ML estimates for known or invented materials (not first-principles results):

ML-r2SCAN meta-GGA gives the (010) face of AlPdY (Pnma, #62) a work function of 3.77 eV.